The following values are all machine-learning estimates of the named functional's results, rather than calculations or measurements. Some random noise has been added.

Based on ML-predicted HSE06, the pairwise binding energy for a complex of the Li-on-Ge substitution and Cr substituting for Ge at nearest-neighbour separation in SiGe, ordered as zinc blende (the real alloy is random) (remark: all defects neutral) is estimated at 1.09 eV.
Here the binding energy for the Zn_Si substitutional defect in the first coordination shell of the Hf-on-Si substitution in SiGe (remark: all defects neutral) is given by ML-predicted HSE06 as 0.3 eV.
For reference, the ML-predicted HSE06 sequential binding energy (energy with which the preformed neutral cluster holds one further neutral interstitial) for Si containing Cr at an interstitial site attached to a vacant site bordered by four P in substitutional positions is about 2.3 eV.
The ML-predicted HSE06 data give the binding energy (neutral pair relative to its separate neutral parts, positive if bound) for the first-neighbour pair formed by Cd occupying one Si site and a single Zr atom replacing Ge in SiGe, ordered as zinc blende (the real alloy is random) as about 1.15 eV.
For the trapping energy (energy released when the neutral cluster binds one more neutral interstitial) for interstitial Nb bound to a vacancy whose nearest neighbours include four Zn in silicon, the ML-predicted HSE06 value is 2.1 eV.
